* amorphous Ti0.83Ca0.17O1.377N0.302: ML-r²SCAN with HSE06's shift (remark: a learned potential made the glass; this method failed a lab check) predicted Tauc gap 3.49 eV
* amorphous 82Sc2O3·18B2O3: ML-r²SCAN with HSE06's shift (remark: a learned potential made the glass; this method failed a lab check) predicted Tauc gap 5.52 eV
* amorphous Ta19Te81: ML-r²SCAN with HSE06's shift (remark: a learned potential made the glass; this method failed a lab check) predicted Tauc gap 0.90 eV
* amorphous Sb26S74: ML-r²SCAN with HSE06's shift (remark: a learned potential made the glass; this method failed a lab check) predicted Tauc gap 1.76 eV
* amorphous Ge60Ti19N12Si9 oxide: ML-r²SCAN with HSE06's shift (remark: a learned potential made the glass; this method failed a lab check) predicted Tauc gap 4.69 eV
* amorphous 23.5Sc2O3-40.7HfO2-35.8SiO2 (mol%): ML-r²SCAN with HSE06's shift (remark: a learned potential made the glass; this method failed a lab check) predicted Tauc gap 5.73 eV
* amorphous Si59Al37La4 oxide: ML-r²SCAN with HSE06's shift (remark: a learned potential made the glass; this method failed a lab check) predicted Tauc gap 6.68 eV
* amorphous Sb29Te71: ML-r²SCAN with HSE06's shift (remark: a learned potential made the glass; this method failed a lab check) predicted Tauc gap 0.55 eV
* amorphous 63.3SiO2-19.6B2O3-7Al2O3-10.1ZnO (mol%): ML-r²SCAN with HSE06's shift (remark: a learned potential made the glass; this method failed a lab check) predicted Tauc gap 6.32 eV
* amorphous 47.3SiO2-42.9ZrO2-9.9Li2O (mol%): ML-r²SCAN with HSE06's shift (remark: a learned potential made the glass; this method failed a lab check) predicted Tauc gap 5.65 eV
* amorphous Ge36Sb16Te41S7: ML-r²SCAN with HSE06's shift (remark: a learned potential made the glass; this method failed a lab check) predicted Tauc gap 0.44 eV
* amorphous Y88Nb8Si4 oxide: ML-r²SCAN with HSE06's shift (remark: a learned potential made the glass; this method failed a lab check) predicted Tauc gap 4.68 eV
* amorphous Sn74Si19Ga7 oxide: ML-r²SCAN with HSE06's shift (remark: a learned potential made the glass; this method failed a lab check) predicted Tauc gap 2.66 eV
* amorphous 70.1TiO2-29.9Al2O3 (mol%): ML-r²SCAN with HSE06's shift (remark: a learned potential made the glass; this method failed a lab check) predicted Tauc gap 4.16 eV
* amorphous 76Al2O3·21Bi2O3·3Sc2O3: ML-r²SCAN with HSE06's shift (remark: a learned potential made the glass; this method failed a lab check) predicted Tauc gap 4.24 eV
* amorphous Zn26Sb27Se47: ML-r²SCAN with HSE06's shift (remark: a learned potential made the glass; this method failed a lab check) predicted Tauc gap 1.16 eV
* amorphous 96.1La2O3·3.9TiO2: ML-r²SCAN with HSE06's shift (remark: a learned potential made the glass; this method failed a lab check) predicted Tauc gap 4.79 eV
* amorphous 49.7SiO2-13P2O5-24.9PbO-12.4TiO2 (mol%): ML-r²SCAN with HSE06's shift (remark: a learned potential made the glass; this method failed a lab check) predicted Tauc gap 4.28 eV
* amorphous 46In2O3-29.2ZnO-13.1HfO2-11.7WO3 (mol%): ML-r²SCAN with HSE06's shift (remark: a learned potential made the glass; this method failed a lab check) predicted Tauc gap 2.85 eV
* amorphous 84.4SiO2-10.4Ga2O3-5.2B2O3 (mol%): ML-r²SCAN with HSE06's shift (remark: a learned potential made the glass; this method failed a lab check) predicted Tauc gap 5.74 eV
* amorphous 42.6Al2O3-31.3La2O3-26.1HfO2 (mol%): ML-r²SCAN with HSE06's shift (remark: a learned potential made the glass; this method failed a lab check) predicted Tauc gap 5.79 eV
* amorphous Si11S75Te14: ML-r²SCAN with HSE06's shift (remark: a learned potential made the glass; this method failed a lab check) predicted Tauc gap 1.45 eV
* amorphous 85.7GeO2-14.3Bi2O3 (mol%): ML-r²SCAN with HSE06's shift (remark: a learned potential made the glass; this method failed a lab check) predicted Tauc gap 4.43 eV
* amorphous Sb26Nb20S23Te31: ML-r²SCAN with HSE06's shift (remark: a learned potential made the glass; this method failed a lab check) predicted Tauc gap 1.02 eV